Surrogate-model predictions

Q: What does ML-predicted r2SCAN+rVV10 give for TaB(010) grown on Tl2PtCl6(100) (remark: this method failed a lab check: work of separation)?
A: The ideal work of separation (W<sub>sep</sub>) is 1.54 J m-2.